# Estimates from a network trained on simulations for possibly hypothetical materials

formula	symmetry	method	refractive index perpendicular to the c axis at 589 nm
Rb2LiAuCl6	I4/mmm	ML-r²SCAN+rVV10 shifted to the HSE06 gap	2.14
AuRbF6	R-3	ML-r²SCAN shifted to the HSE06 gap	1.71
MgAgVO4	P41	ML-r²SCAN+U shifted to the HSE06 gap	2.18
CrRuCl6	R3	ML-r²SCAN+U+rVV10 shifted to the HSE06 gap	2.50